Within ML-r²SCAN, crystalline Ti<sub>3</sub>ScC<sub>4</sub> on a-Al<sub>2</sub>O<sub>3</sub> (remark: a learned potential made the glass) is found to have a work per unit area to separate the interface without relaxation of 3.62 J/m². Cs14K4Zn22Sn7Bi2P28 (P-1) was studied in ML-r²SCAN+rVV10, where its heat of formation equals -0.48 eV per atom. Within ML-r²SCAN, the (010) surface of ScCr3O9 (Cc) is found to have an ionization potential of 6.53 eV. the graphite/monolayer Bi<sub>2</sub>Te<sub>3</sub> contact was studied in ML-r²SCAN+rVV10, where its energy per unit area to separate the interface into unrelaxed slabs equals 0.26 J/m². Within ML-HSE06 with spin–orbit coupling, the Ga<sub>0.875</sub>In<sub>0.125</sub>Sb–GaSb heterointerface grown on InAs(001) (remark: this method failed a lab check) is found to have a conduction band offset (second layer relative to the first layer) of 0.09 eV. amorphous Sb52Ta37Mg11 oxynitride with 40% N was studied in ML-HSE06 (remark: a learned potential made the glass), where its predicted band gap E<sub>g</sub> including band-tail states equals 2.86 eV. Within ML-r²SCAN+rVV10, CrCsP<sub>2</sub>O<sub>2</sub>Se<sub>5</sub> (P1) is found to have an electron effective mass m* of 3.5 m0. Within ML-r²SCAN, Zn<sub>3</sub>Ag on a-SiO<sub>2</sub> (remark: a learned potential made the glass) is found to have a work per unit area to separate the interface without relaxation of 0.12 J/m². a film of SnP<sub>3</sub> on ZnS(001) was studied in ML-r²SCAN, where its specific interface energy γ<sub>i</sub> equals 0.75 J/m². Cu<sub>3</sub>Ge<sub>6</sub>B<sub>3</sub>As<sub>4</sub>P<sub>8</sub> (Pm-3m) was studied in ML-r²SCAN+rVV10, where its electron effective mass m* equals 0.30 m0. Fm-3m K2Pt(110) on P4/nmm LaOF(101), fit 2 was studied in ML-r²SCAN+rVV10 with HSE06 band edges, where its valence band offset (film relative to the substrate) equals 2.37 eV. Within ML-r²SCAN+rVV10, Pm-3m SrTiO3(110) on Fm-3m TiN(100), fit 2 (remark: this method failed a lab check) is found to have a separation work of 1.31 J/m². Within ML-r²SCAN, the (101) surface of La3NSe3 (Pnma) (from the bulk band edges) is found to have an ionization potential of 5.19 eV. Within an ML model of a learned potential, amorphous Sb<sub>16</sub>Te<sub>69</sub>S<sub>15</sub> (at.%) is found to have a ρ<sub>mass</sub> of 5.59 g/cm³. Nb<sub>6</sub>MnTi<sub>3</sub>Sr<sub>7</sub>O<sub>30</sub> (P4<sub>2</sub>/mnm) was studied in ML-HSE06, where its predicted band-gap energy equals 2.58 eV. A neutral Cr vacancy in Cr3Te4 (C2/m) (Cr-rich) was studied in ML-r²SCAN+rVV10, where its ΔE<sub>f</sub> equals 0.79 eV.